A fitted model's guesses (not calculations).

With ML-RPBE, we obtain for the (20-21) surface plane of hexagonal Tb2Tc3Ga (P63/mmc) an energy of adsorption of CO (GGA-RPBE) of -2.46 eV.
Calculations on the (212) surface of VNi6Al (P4/mmm) with ML-RPBE yield a sulfur adsorption energy calculated with the RPBE functional of -2.29 eV.
With an ML model of the study of adsorption in HSE06 (starting from r2SCAN's structures), we obtain for the (11-20) surface plane of trigonal RhPd (P3m1) a HSE06 adsorption energy of NH3 of -1.07 eV.
With ML-RPBE, we obtain for the (112) surface of Hf4Fe4Si7 (P4/mmm) an energy of adsorption of OH (GGA-RPBE) of -1.76 eV.
With an ML model of the study of adsorption in HSE06+D4 (starting from r2SCAN's structures), we obtain for the (311) surface plane of cubic DyEr6S8 (Fm-3m) an E_ads(H) from HSE06+D4 of -0.64 eV.
With an ML model of the study of adsorption in HSE06 (starting from r2SCAN's structures), we obtain for the (11-22) surface plane of trigonal TiPt3Ga2 (P-3m1) a HSE06 ΔE_ads(O) of -0.89 eV.
Calculations on the (135) surface plane of orthorhombic YNiCu2 (Cmcm) with an ML model of the study of adsorption in HSE06+D4 (starting from r2SCAN+rVV10's structures) yield an E_ads(S) from HSE06+D4 of -2.95 eV.
With ML-BEEF-vdW, on RPBE's structures, we obtain for the (120) surface plane of orthorhombic YZrCu6 (Pmm2) a BEEF-vdW oxygen adsorption energy E_ads of -2.12 eV.
Calculations on the (21-30) surface plane of hexagonal Y2ZnSe4 (P63mc) with an ML model of the study of adsorption in HSE06+D4 (starting from r2SCAN's structures) yield a CO adsorption energy (HSE06+D4) of -0.67 eV.
With an ML model of the study of adsorption in HSE06 (starting from r2SCAN's structures), we obtain for the (100) surface plane of orthorhombic K4Zn2GeSi (Amm2) a HSE06 ΔE_ads(S) of -1.80 eV.
With ML-RPBE, we obtain for the (10-12) surface plane of hexagonal Hf3Cu2Zn3 (P-62m) a nitrogen adsorption energy calculated with the RPBE functional of -2.27 eV.
With an ML model of the study of adsorption in HSE06+D4 (starting from r2SCAN's structures), we obtain for the (0001) surface plane of rhombohedral GdAlSiO (R-3m) a NH3 adsorption energy (HSE06+D4) of -0.99 eV.
With ML-RPBE, we obtain for the (11-20) surface plane of hexagonal Ag2Al (P-62m) a hydrogen adsorption energy calculated with the RPBE functional of 0.15 eV.
Calculations on the (130) surface plane of orthorhombic Zr4CuN2 (Cmcm) with ML-r²SCAN yield a ΔE_F* (r2SCAN) of -3.00 eV.
Calculations on the (011) surface plane of orthorhombic BaLa4Au4 (Immm) with ML-RPBE yield an energy of adsorption of CO (GGA-RPBE) of -1.51 eV.
Calculations on the (100) surface plane of monoclinic Rb2Au3Ga2 (P21/c) with ML-RPBE yield an energy of adsorption of CH3 (GGA-RPBE) of 0.86 eV.